Machine-learning estimates, not calculations

[ML-predicted r2SCAN+rVV10] R-3m Ti₅Al₂C₃(0001)/P6₃/mmc Pt₂B(0001) interface: work of separation = 6.09 J m⁻²
[ML-predicted r2SCAN+rVV10] P6₃/mmc NiSb(0001)/I4/m Ga₂Te₅(121) interface (remark: this method failed a lab check: work of separation): work of separation = 2.09 J m⁻²